Surrogate-model predictions

Compound & Space group & System & Method & Remark & Result \\
\hline
theta-Al2O3 & C2/m & In_Al substitution paired with W substituting for Al & estimated HSE06 & - & binding energy of the neutral pair 0.04 eV \\
4H-silicon carbide & - & interstitial vanadium next to P incorporated on the C sublattice & ML-estimated HSE06 hybrid DFT & - & pairing energy (> 0 is attractive) for (P$_\text{C}$-vanadium$_\text{i}$)[+2] from P$_\text{C}$[+1] + vanadium$_\text{i}$[+1] -0.17 eV \\
bulk 2H-WSe2 & - & mobile interstitial Cr with charge +3 & surrogate r2SCAN & - & migration barrier 1.36 eV \\
wurtzite BeO & - & As on O's site next to Sb on Be's site & surrogate HSE06 & shallow levels aren't counted & energy of the +5/+4 transition below the conduction band bottom 9.34 eV \\